magnesium fluoride (101)/aluminum(111) interface by ML-r²SCAN+rVV10 (remark: this method failed a lab check) -> work of separation W_sep 0.38 J/m2
NbPd3 on InAlP2(001) by ML-r2SCAN -> energy per unit interface area 0.35 J/m2